Calculated results with some random noise added

compound, case, theory, -3/-4 level relative to the VBM [eV]
ferroelectric orthorhombic HfO2, nearest-neighbour pair of the Si-on-Hf substitution and a vacant O site, approximate HSE06, 5.51